Surrogate-model predictions

compound & space group & case & theory & remark & result \\
\hline
monoclinic Ga2O3 & - & Ag on Ga's site next to F on O's site & estimated HSE06 & shallow levels aren't counted & position of the 0/-1 level above the VBM 1.57 eV \\
zinc-blende ZnS & F-43m & In_Zn-Sc_Zn pair & ML-predicted HSE06 & - & stabilization energy of the pair in In_Zn(+1) + Sc_Zn(0) → In_Zn–Sc_Zn(+1) 0.15 eV \\
cubic BAs & - & Fe interstitial beside I replacing an As atom & ML-estimated HSE06 & shallow levels aren't counted & transition level below conduction band (+2/0) 0.53 eV \\
bulk 2H-WS2 & - & nearest-neighbour configuration of substitutional Mg on the W site and a single Cd atom replacing W & ML-estimated HSE06 & shallow levels aren't counted & -1/-2 level relative to the VBM 0.7 eV \\